Estimated by a model fitted to DFT

hexagonal Ti2GaN(0001) on top of rhombohedral RbLuS2(0001) by ML-predicted r2SCAN+rVV10 (remark: this method failed a lab check: work of separation) -> work of separation 0.3 J/m²
orthorhombic NiSi(001) on top of cubic ErMg(100) by ML-predicted r2SCAN+rVV10 -> work of separation 3.6 J/m²
orthorhombic CaSO4(100) on top of tetragonal YVO4(100) by ML-predicted r2SCAN+rVV10 -> work of separation 1.2 J/m²
hexagonal TiSe(10-10) on top of cubic ZrRu(110) by ML-predicted r2SCAN+rVV10 -> work of separation 2.3 J/m²
orthorhombic PtGe(001) on top of orthorhombic SiS2(110) by ML-predicted r2SCAN+rVV10 (remark: this method failed a lab check: work of separation) -> work of separation 0.3 J/m²
cubic ScRh3(100) on top of tetragonal Cu2CdGeTe4(001) by ML-predicted r2SCAN+rVV10 (remark: this method failed a lab check: work of separation) -> work of separation 2.7 J/m²
tetragonal Hf3Si2(110) on top of trigonal PdTe2(0001) by ML-predicted r2SCAN+rVV10 -> work of separation 2.8 J/m²
cubic La2Zr2O7(110) on top of orthorhombic GdGaO3(100) by ML-predicted r2SCAN+rVV10 -> work of separation 1.3 J/m²